Output of a DFT surrogate for possibly hypothetical materials

## Ni2FeAl (Fm-3m), (110) surface
ML-RPBE results
ΔE_H (RPBE): -0.50 eV

## CdGa$_2$Se$_4$ (No. 121), (103)-oriented surface
an ML model of the study of adsorption in HSE06+D4 (starting from r²SCAN+rVV10's structures) results
CO adsorption energy (HSE06+D4): -0.51 eV